Properties predicted by machine learning for materials that may not exist (not calculations)

ML-r²SCAN+rVV10 predicts that PbWO4 (101) with a Ce (111) overlayer (remark: this method failed a lab check) has an ideal work of separation of 1.50 J/m2.

ML-r²SCAN+rVV10 with HSE06 band edges gives La(111) on Sb2O3(100) (valentinite structure) an electron injection barrier of 0.64 eV.